{"formula": "amorphous 58Al2O3-42Ga2O3 (mol%)", "xc": "ML-HSE06", "remark": "a learned potential made the glass", "predicted energy gap including band tails [eV]": 4.6}
{"formula": "amorphous Sb19Ge9Si8S64", "xc": "ML-HSE06", "remark": "a learned potential made the glass", "predicted E_g excluding tail states [eV]": 2.9}